# Output of a DFT surrogate for known or invented materials (not simulated directly)

- As0.39S0.31Al0.16Se0.14 glass: ML-r2SCAN+D3 (remark: a learned potential made the glass) ΔE_form -0.35 eV atom⁻¹
- Si0.72Mg0.15La0.13O1.78 glass: ML-r2SCAN (remark: a learned potential made the glass) ΔE_form -3.03 eV atom⁻¹
- Si0.6Mg0.27Ti0.07Ta0.06O1.76 glass: ML-r2SCAN (remark: a learned potential made the glass) ΔE_form -2.93 eV atom⁻¹
- Ta0.46Al0.31La0.16Si0.07O2 glass: ML-r2SCAN (remark: a learned potential made the glass) ΔE_form -3.15 eV atom⁻¹
- silicon yttrium strontium oxynitride glass (Si0.49Y0.31Sr0.2O0.91N0.49): ML-r2SCAN (remark: a learned potential made the glass) ΔE_form -2.61 eV atom⁻¹
- amorphous Y48Si39Mg13 oxide: ML-r2SCAN (remark: a learned potential made the glass) ΔE_form -3.38 eV atom⁻¹
- amorphous Ge21Si13S66: ML-r2SCAN+D3 (remark: a learned potential made the glass) ΔE_form -0.41 eV atom⁻¹
- Al0.42Si0.32Sr0.16Ti0.1O1.63 glass: ML-r2SCAN (remark: a learned potential made the glass) ΔE_form -3.13 eV atom⁻¹